ML-hybrid DFT (HSE06) predicts that SrSe3 [#62] has an estimated band gap of 1.55 eV.

ML-r2SCAN+rVV10 with HSE06 band edges gives cubic CaF2(111) covered by cubic Mo3Al2C(100) (remark: this method failed a lab check) an electron barrier of 2.75 eV.